At the ML model of the study of adsorption in HSE06 (starting from r2SCAN's structures) level, the (101) surface plane of tetragonal Ba2MgO3 [P4_32_12, #96] shows a H adsorption energy (HSE06) of -0.20 eV.
At the ML-DFT-r2SCAN level, the (101) surface plane of monoclinic Ir2MoO7 [P2_1/c, #14] shows a DFT-r2SCAN OOH adsorption energy of 3.42 eV.
According to an ML model of the study of adsorption in HSE06 (starting from r2SCAN's structures), the (113) surface plane of orthorhombic FeNi14Zn [Amm2, #38] has a Cl adsorption energy (HSE06) of -1.38 eV.
At the ML model of the study of adsorption in HSE06 (starting from r2SCAN's structures) level, the (210) surface of Ag2BeSnSe2S2 [Pc] shows a CO adsorption energy (HSE06) of -0.43 eV.
According to ML-DFT-r2SCAN, the (11-2) surface plane of monoclinic PtAu3 [C2/m, #12] has a r2SCAN-calculated carbon adsorption energy ΔE_C of 3.05 eV.
At the ML-BEEF-vdW, on RPBE's structures level, the (10-10) surface of Ti2Cr3Ge [P63/mmc] shows an OH adsorption energy (BEEF-vdW) of -2.17 eV.
At the ML model of the study of adsorption in HSE06 (starting from r2SCAN's structures) level, the (0001) surface plane of trigonal BaCoO2 [P3_121, #152] shows a CO adsorption energy (HSE06) of -0.86 eV.
At the ML model of the study of adsorption in HSE06+D4 (starting from r2SCAN's structures) level, the (114) surface of Ca2LaBi5 [I4/mmm] shows a ΔE_H* (HSE06+D4) of 0.13 eV.
According to ML-RPBE, the (102) surface plane of orthorhombic molybdenum disilicide (MoSi2) [Pnma, #62] has a DFT-RPBE adsorption energy E_ads of N of -0.56 eV.
At the ML model of the study of adsorption in HSE06+D4 (starting from r2SCAN's structures) level, the (10-10) surface plane of trigonal Ti3CAsN [P-3m1, #164] shows a ΔE_ads(OH) at the HSE06-D4 level of -1.26 eV.
At the ML-RPBE level, the (10-11) surface plane of rhombohedral perovskite mercury titanate [R-3c, #167] shows a DFT-RPBE adsorption energy E_ads of H of -0.23 eV.
According to an ML model of the study of adsorption in HSE06 (starting from r2SCAN's structures), the (11-21) surface plane of hexagonal UNiZn [P-62m, #189] has a NH3 adsorption energy (HSE06) of -0.86 eV.
At the ML-RPBE level, the (113) surface plane of tetragonal Y3ZrSb4Pd20 [P4/mmm, #123] shows a RPBE Ead(OH) of -0.72 eV.
At the ML-DFT-r2SCAN level, the (10-14) surface plane of rhombohedral ScVC2 [R-3m, #166] shows a r2SCAN-calculated fluorine adsorption energy ΔE_F of -1.06 eV.
According to ML-DFT-r2SCAN, the (110) surface plane of tetragonal ScFeCoP2 [I-4m2, #119] has a DFT-r2SCAN H2O adsorption energy of -0.99 eV.
At the ML model of the study of adsorption in HSE06 (starting from r2SCAN's structures) level, the (111) surface plane of triclinic Sn(SThN)2 [P-1, #2] shows a F adsorption energy (HSE06) of -0.61 eV.